Estimated by a model fitted to DFT

Crystal & Theory & Remark & Work of separation W$_{sep}$ [J/m2] \\
\hline
TaNi$_{3}$(100) [Pmmn] on a Sr$_{2}$Sn(001) [Pnma] substrate & estimated r²SCAN+rVV10 & this method failed a lab check: work of separation & 2.02 \\
Ag$_{2}$F(01$\bar{1}$1) [P$\bar{3}$m1] on an AgAlSe$_{2}$(101) [I$\bar{4}$2d] substrate & estimated r²SCAN+rVV10 & this method failed a lab check: work of separation & 1.46 \\
TiB$_{2}$(0001) [P6/mmm] on a Na(110) [Im$\bar{3}$m] substrate & estimated r²SCAN+rVV10 & - & 1.91 \\
P6/mmm SrPd5(0001) on P63mc BeO(0001)A & estimated r²SCAN+rVV10 & this method failed a lab check: work of separation & 1.52 \\
CoPt(101) [P4/mmm] on a TiO$_{2}$(101) [P4$_{2}$/mnm] substrate & estimated r²SCAN+rVV10 & this method failed a lab check: work of separation & 1.72 \\
ZrRu(110) [Pm$\bar{3}$m] on an Ir$_{2}$P(100) [Fm$\bar{3}$m] substrate & estimated r²SCAN+rVV10 & - & 5.17 \\
BaSnO$_{3}$(110) [Pm$\bar{3}$m] on a Ge(110) [Fd$\bar{3}$m] substrate & estimated r²SCAN+rVV10 & - & 1.66 \\
P-62m Pt2Ge(10-10) on Pnnm CaBr2(100) & estimated r²SCAN+rVV10 & this method failed a lab check: work of separation & 0.56 \\
P63/mmc Tm(0001) on Pm-3m CsAu(110) & estimated r²SCAN+rVV10 & this method failed a lab check: work of separation & 1.35 \\
Rb$_{2}$ZnCl$_{4}$(001) [Pnma] on a CdUO$_{4}$(010) [Cmmm] substrate & estimated r²SCAN+rVV10 & - & 0.32 \\
Cu$_{3}$Au(110) [Pm$\bar{3}$m] on a PbTi$_{3}$O$_{7}$(100) [P2$_{1}$/m] substrate & estimated r²SCAN+rVV10 & this method failed a lab check: work of separation & 1 \\
Zr$_{3}$Al$_{3}$C$_{5}$(0001) [P6$_{3}$/mmc] on a LuMg(111) [Pm$\bar{3}$m] substrate & estimated r²SCAN+rVV10 & - & 2.43 \\
PtSe$_{2}$(0001) [P$\bar{3}$m1] on a ZnSb(001) [Pbca] substrate & estimated r²SCAN+rVV10 & this method failed a lab check: work of separation & 0.32 \\
ZrIr$_{3}$(100) [Pm$\bar{3}$m] on an In$_{2}$S$_{3}$(001) [I4$_{1}$/amd] substrate & estimated r²SCAN+rVV10 & this method failed a lab check: work of separation & 2.36 \\
Ag$_{2}$O(110) [Pn$\bar{3}$m] on a CsCl(110) [Pm$\bar{3}$m] substrate & estimated r²SCAN+rVV10 & - & 0.66 \\
Tl(0001)–SrMoO$_{4}$(001) interface & estimated r²SCAN+rVV10 & this method failed a lab check: a work of adhesion's change between two substrates & 0.41 \\
NdTe(100) [Fm$\bar{3}$m] on a La$_{2}$SiO$_{5}$(010) [P2$_{1}$/c] substrate & estimated r²SCAN+rVV10 & this method failed a lab check: work of separation & 0.83 \\
MnPd(101) [P4/mmm] on a ZnSe(110) [F$\bar{4}$3m] substrate & estimated r²SCAN+rVV10 & this method failed a lab check: work of separation & 1.5 \\
Pm-3m PrMg(111) on I4122 CdAs2(110) & estimated r²SCAN+rVV10 & this method failed a lab check: work of separation & 2.12 \\
Zr$_{5}$Te$_{4}$(100) [I4/m] on a GaN(110) [F$\bar{4}$3m] substrate & estimated r²SCAN+rVV10 & this method failed a lab check: work of separation & 0.67 \\
IrP$_{3}$(100) [Im$\bar{3}$] on a Pb$_{2}$OClF(010) [Cmme] substrate & estimated r²SCAN+rVV10 & - & 0.47 \\
SiC(110) [F$\bar{4}$3m] on an Ag$_{3}$PO$_{4}$(110) [P$\bar{4}$3n] substrate & estimated r²SCAN+rVV10 & - & 2.67 \\
Ni$_{3}$B(010) [Pnma] on a NaNO$_{3}$(0001) [R$\bar{3}$c] substrate & estimated r²SCAN+rVV10 & this method failed a lab check: work of separation & 0.87 \\
Mo$_{2}$N(100) [I4$_{1}$/amd] on a BaAg$_{2}$(011) [Imma] substrate & estimated r²SCAN+rVV10 & - & 1.65 \\